Surrogate-model predictions (not simulated directly):

Crystal & Space group & Theory & Cohesive energy Ec [eV per atom] \\
\hline
triclinic Si₁₃H₁₉Na₂NO₅ & P-1, no. 2 & ML-r²SCAN+rVV10 & 3.9 \\